Machine-learning estimates, not calculations

the orthorhombic Ti$_{6}$Ge$_{5}$(010)/trigonal CaZn$_{2}$P$_{2}$(10$\bar{1}$1) interface was studied in estimated r²SCAN+rVV10 (remark: this method failed a lab check: work of separation), where its work of separation per unit area equals 1.16 J/m^2.
Within estimated r²SCAN+rVV10, R-3m PdCoO2(01-15) on Pca21 HfO2(100) (remark: this method failed a lab check: work of separation) is found to have a work of separation per unit area of 1.69 J/m^2.
the hexagonal Sr(10$\bar{1}$1)/cubic RuAl(110) interface was studied in estimated r²SCAN+rVV10, where its work of separation per unit area equals 2.23 J/m^2.
the orthorhombic Ba$_{5}$Sb$_{4}$(100)/trirutile MgSb$_{2}$O$_{6}$(100) interface was studied in estimated r²SCAN+rVV10, where its work of separation per unit area equals 1.57 J/m^2.
P6422 TaSi2(10-11) on P6/mmm SrPd5(10-10) was studied in estimated r²SCAN+rVV10, where its work of separation per unit area equals 4.18 J/m^2.
the chalcopyrite CaGeN$_{2}$(001)/hexagonal MgTe(11$\bar{2}$0) interface was studied in estimated r²SCAN+rVV10, where its work of separation per unit area equals 1.39 J/m^2.
Fm-3m DyH2(111) on Pnma Ru4Si3(001) was studied in estimated r²SCAN+rVV10, where its work of separation per unit area equals 2.76 J/m^2.
the orthorhombic Pt$_{2}$Ge$_{3}$(001)/orthorhombic Ta$_{5}$B$_{6}$(010) interface was studied in estimated r²SCAN+rVV10, where its work of separation per unit area equals 3.43 J/m^2.
the tetragonal Hf$_{5}$Te$_{4}$(100)/hexagonal AuSn(0001) interface was studied in estimated r²SCAN+rVV10, where its work of separation per unit area equals 1.63 J/m^2.
Within estimated r²SCAN+rVV10, P213 RhSi(110) on Fd-3m ScNi2(110) is found to have a work of separation per unit area of 4.63 J/m^2.
the oP$_{10}$-CrB$_{4}$(001)/CrB-type TaB(001) interface was studied in estimated r²SCAN+rVV10, where its work of separation per unit area equals 4.45 J/m^2.
P-3m1 HfTe2(0001) on R-3m Bi(0001) was studied in estimated r²SCAN+rVV10, where its work of separation per unit area equals 0.34 J/m^2.
Within estimated r²SCAN+rVV10, the cubic MgPd(110)/trigonal BaMg$_{2}$P$_{2}$(0001) interface (remark: this method failed a lab check: work of separation) is found to have a work of separation per unit area of 1.17 J/m^2.
Within estimated r²SCAN+rVV10, P63/mmc NiAs(10-10) on Pna21 ZnGeN2(010) (remark: this method failed a lab check: work of separation) is found to have a work of separation per unit area of 1.24 J/m^2.
Within estimated r²SCAN+rVV10, the tetragonal Sn(101)/cubic ScAl$_{3}$(110) interface is found to have a work of separation per unit area of 1.93 J/m^2.
Within estimated r²SCAN+rVV10, the tetragonal MoSi$_{2}$(001)/orthorhombic Ca$_{3}$SiO(001) interface (remark: this method failed a lab check: work of separation) is found to have a work of separation per unit area of 1.51 J/m^2.